Task: estimate the ML-r2SCAN with hybrid band edges result for amorphous Si0.8B0.2O1.9 on monolayer MoTe2 (remark: a learned potential made the glass; this method failed a lab check).
Answer: electron barrier height 2.65 eV

Q: What does ML-r2SCAN with hybrid band edges give for the a-Mg0.7Si0.3O1.3/MoS2 monolayer interface (remark: a learned potential made the glass; this method failed a lab check)?
A: The electron barrier height is 3.14 eV.

Task: estimate the ML-r2SCAN with hybrid band edges result for the a-Sr2Y2O5/GaN interface (remark: a learned potential made the glass; this method failed a lab check).
Answer: electron barrier height 1.35 eV

Task: estimate the ML-r2SCAN with hybrid band edges result for the a-Nd0.8La0.2O1.5/GaN interface (remark: a learned potential made the glass; this method failed a lab check; 4f levels left out).
Answer: electron barrier height 1.41 eV